{"formula": "La-Ni-Sn-Al compound LaNiSnAl2", "sg": "I-4m2", "xc": "ML-r²SCAN", "plasma frequency [eV]": 3.77}
{"formula": "Sr5V3O12Cl (strontium chlorovanadate)", "sg": "P41212", "xc": "ML-r²SCAN", "electron effective mass m* [m₀]": 15.5}
{"formula": "C10H13CuN3O6", "sg": "P-1", "xc": "ML-r2SCAN+rVV10", "E_form [eV/atom]": -0.44}
{"formula": "Al-Ni-Ga compound Al6Ni2Ga", "sg": "Immm", "xc": "ML-r²SCAN", "plasma frequency [eV]": 4.96}